Task: estimate the ML-r2SCAN result for CoGa2O4 in I-4 (at 300 K).
Answer: phonon frequency at which cumulative κ_lat reaches 90% of the total 130 cm^-1

Q: What does ML-r2SCAN+rVV10 give for CdBr2 in R-3m (at 300 K)?
A: The phonon frequency at which cumulative κ_lat reaches 90% of the total is 84 cm^-1.